Machine-learning estimates, not calculations

ML-r2SCAN+rVV10 gives Ru₂B₃ (10-12) (P6₃/mmc) grown on BaTiO₃ (100) (P4mm) (remark: this method failed a lab check: work of separation) a work of separation of 2.5 J/m².
ML-r2SCAN+rVV10 predicts that Pm-3m PrMg(110) on R-3m RbSmO2(10-14) (remark: this method failed a lab check: work of separation) has a work of separation of 0.9 J/m².
ML-r2SCAN+rVV10 predicts that Ni₂In₃ (10-10) (P-3m1) grown on AcOCl (001) (P4/nmm) (remark: this method failed a lab check: work of separation) has a work of separation of 0.4 J/m².
ML-r2SCAN+rVV10 gives Ho (10-10) (P6₃/mmc) grown on AlInN₂ (100) (Pmc2₁) [wurtzite (11-20)] (remark: this method failed a lab check: work of separation) a work of separation of 3 J/m².
ML-r2SCAN+rVV10 predicts that anti-rutile-type Ti₂N (101) with a Sn (100) overlayer (remark: this method has passed no lab check, and failed one on pairs that react) has a work of separation of 2.5 J/m².
ML-r2SCAN+rVV10 predicts that P4/mmm FeNi(001) on P6222 NbGe2(0001) has a work of separation of 3.7 J/m².
ML-r2SCAN+rVV10 predicts that P4/mmm NbRu(110) on Fm-3m SrCl2(111) (remark: this method failed a lab check: work of separation) has a work of separation of 0.8 J/m².
ML-r2SCAN+rVV10 predicts that P63mc MoN(10-10) on F-43m GaAs(110) (remark: this method failed a lab check: work of separation) has a work of separation of 1.9 J/m².
ML-r2SCAN+rVV10 predicts that In (101) (I4/mmm) grown on NbGa₃ (112) (I4/mmm) has a work of separation of 1.5 J/m².
ML-r2SCAN+rVV10 gives Nb₃Ge (111) (Pm-3n) grown on InSiTe₃ (0001) (P-31m) (remark: this method failed a lab check: work of separation) a work of separation of 2.4 J/m².
ML-r2SCAN+rVV10 predicts that TaTe₂ (20-1) (C2/m) grown on PtS₂ (0001) (P-3m1) (remark: this method failed a lab check: work of separation) has a work of separation of 0.4 J/m².
ML-r2SCAN+rVV10 predicts that BaPd (010) (Cmcm) grown on K₃OI (110) (Pm-3m) (remark: this method failed a lab check: work of separation) has a work of separation of 0.4 J/m².